# Properties predicted by machine learning for real and hypothetical materials (not simulated directly)

When Pmc21 AlGaN2(010) [wurtzite (10-10)] on F-43m InP(111)B is calculated with ML-r2SCAN+rVV10 with HSE06 band edges, the VBO (AlGaN₂ relative to InP) is -1.33 eV.
When P-3m1 MgI2(0001) on P2/c InNbO4(110), fit 2 is calculated with ML-r2SCAN+rVV10 with HSE06 band edges, the VBO (MgI₂ relative to InNbO₄) is 1.16 eV.